Rough figures, taken from calculations and perturbed at random

| crystal | symmetry | case | functional | remark | result |
|---|---|---|---|---|---|
| zinc-blende InP | - | Be_In-V_P pair | approximate HSE06 | - | transition level above valence band (+2/0) 0.97 eV |
| hexagonal BN | - | Si_B substitution | approximate HSE06 | - | energy of the +1/0 transition above the valence band top 4.19 eV |
| alpha-quartz SiO2 | P3221 | C substituting for O paired with a S atom occupying an O site | approximate HSE06 | C_O–S_O(-1) has rearranged away from the named sites | transition level above valence band (0/-1) 4.22 eV |
| monoclinic HfO2 | - | Sr on Hf's site | approximate HSE06 | the host may rearrange around Sr_Hf(0) | 0/-2 level relative to the VBM 0.62 eV |
| hexagonal La2O3 | - | hafnium at a lanthanum site next to yttrium at a lanthanum site | approximate HSE06 | - | +1/0 charge-state transition energy above the VBM 4.97 eV |
| β-Ga2O3 | C2/m | Al on Ga's site next to Li on Ga's site | approximate HSE06 | - | ε(0/-1) referenced to the valence band edge 1.26 eV |
| wurtzite BeO | P63mc | vacant beryllium site beside a beryllium vacancy | approximate HSE06 | v_Be–v_Be(+2) can rearrange into a lower defect; v_Be–v_Be(+1) can rearrange into a lower defect; the host may rearrange around v_Be–v_Be(+1); v_Be–v_Be can rearrange into a lower defect | transition level for +2/+1 relative to the VBM 0.41 eV |
| theta-Al2O3 | - | 1NN complex of the Hf_Al substitutional defect with a vacancy left by a missing O atom | approximate HSE06 | - | (+1/0) level measured from the valence band maximum 4.43 eV |